Machine-learning estimates, not calculations

## P63/mmc Mg(0001) on P63/mmc Ru(0001)
ML-estimated r2SCAN+rVV10 results
work of separation (WoS): 3 J m-2

## MgSe2 (110) (Pa-3)/K2S (110) (Fm-3m) stack
ML-estimated r2SCAN+rVV10 results
work of separation (WoS): 0.6 J m-2

## C2/c MgGeO3(110) on P63/mmc BN(0001)
ML-estimated r2SCAN+rVV10 results
work of separation (WoS): 0.3 J m-2

## RbSmO2 (0001) (R-3m)/BaPbO3 (110) (Imma) stack
ML-estimated r2SCAN+rVV10 results
work of separation (WoS): 1 J m-2

## I4/mmm TaNi2(001) on P6/mmm YGa2(11-20)
ML-estimated r2SCAN+rVV10 results
work of separation (WoS): 3.5 J m-2

## PdS (001) (P4_2/m)/CaHI (001) (P4/nmm) stack
ML-estimated r2SCAN+rVV10 results
work of separation (WoS): 0.3 J m-2

## Ti5Si3 (10-10) (P6_3/mcm)/K3OI (100) (Pm-3m) stack
ML-estimated r2SCAN+rVV10 results
remark: this method failed a lab check: work of separation
work of separation (WoS): 1.8 J m-2

## NbGa3 (101) (I4/mmm)/TiGe2 (111) (Fddd) stack
ML-estimated r2SCAN+rVV10 results
work of separation (WoS): 2.5 J m-2